Task: estimate the ML-r²SCAN with HSE06 band edges result for β-Ga2O3 (001) contacted by ruthenium dioxide (remark: this method failed a lab check).
Answer: electron barrier 1.64 eV

Q: What does ML-r²SCAN+rVV10 give for N3S2 (Cc, No. 9)?
A: The formation energy is 0.26 eV per atom.